Machine-learning estimates, not calculations

{"compound": "tin (100) [I4_1/amd] grown on lead sulfide (100) [Fm-3m]", "method": "ML-predicted r²SCAN+rVV10", "remark": "this method failed a lab check: work of separation", "work of separation W_sep [J/m^2]": 0.5}
{"compound": "hafnium disilicide (010) [Cmcm] grown on gallium(II) sulfide (0001) [P6_3/mmc]", "method": "ML-predicted r²SCAN+rVV10", "remark": "this method failed a lab check: work of separation", "work of separation W_sep [J/m^2]": 0.9}
{"compound": "aluminum diboride (0001) [P6/mmm] grown on molybdenum phosphide (10-11) [P-6m2]", "method": "ML-predicted r²SCAN+rVV10", "work of separation W_sep [J/m^2]": 3.6}
{"compound": "indium fluoride (01-12) [R-3c] grown on copper gallium diselenide (103) [I-42d]", "method": "ML-predicted r²SCAN+rVV10", "work of separation W_sep [J/m^2]": 0.8}
{"compound": "PtCoO2 (11-20) [R-3m] grown on dihafnium silicide (001) [I4/mcm]", "method": "ML-predicted r²SCAN+rVV10", "work of separation W_sep [J/m^2]": 4.9}
{"compound": "SmRh (111) [Pm-3m] grown on NbRuSb (110) [F-43m]", "method": "ML-predicted r²SCAN+rVV10", "remark": "this method failed a lab check: work of separation", "work of separation W_sep [J/m^2]": 3.1}
{"compound": "barium titanate (100) [Amm2] grown on gallium antimonide (100) [F-43m]", "method": "ML-predicted r²SCAN+rVV10", "work of separation W_sep [J/m^2]": 0.9}
{"compound": "R-3m RbLuO2(0001) on R-3m NaYS2(0001)", "method": "ML-predicted r²SCAN+rVV10", "work of separation W_sep [J/m^2]": 1.1}
{"compound": "silver indium sulfide (110) [I-42d] grown on cesium dichloroiodide (01-12) [R-3m]", "method": "ML-predicted r²SCAN+rVV10", "work of separation W_sep [J/m^2]": 0.4}
{"compound": "Pb(111) on MgCO3(10−14) (calcite structure)", "method": "ML-predicted r²SCAN+rVV10", "remark": "this method failed a lab check: a work of adhesion's change between two substrates", "work of separation W_sep [J/m^2]": 0.3}
{"compound": "Fm-3m PtIn2(111) on Pnma CaTiO3(010)", "method": "ML-predicted r²SCAN+rVV10", "remark": "this method failed a lab check: work of separation", "work of separation W_sep [J/m^2]": 0.9}
{"compound": "Cu3Al (021) [Pmmn] grown on ytterbium disilicide (11-20) [P6/mmm]", "method": "ML-predicted r²SCAN+rVV10", "work of separation W_sep [J/m^2]": 2}
{"compound": "CaIr2P2 (10-10) [P3_221] grown on potassium bromide (110) [Fm-3m]", "method": "ML-predicted r²SCAN+rVV10", "work of separation W_sep [J/m^2]": 0.6}
{"compound": "barium chloride (001) [Pnma] grown on RbYS2 (10-14) [R-3m]", "method": "ML-predicted r²SCAN+rVV10", "work of separation W_sep [J/m^2]": 0.5}
{"compound": "Ba2ZnN2 (101) [I4/mmm] grown on hafnium silicate (100) [I4_1/amd]", "method": "ML-predicted r²SCAN+rVV10", "work of separation W_sep [J/m^2]": 0.5}
{"compound": "tantalum digermanide (10-11) [P6_222] grown on tungsten mononitride (0001) [P-6m2]", "method": "ML-predicted r²SCAN+rVV10", "work of separation W_sep [J/m^2]": 4.4}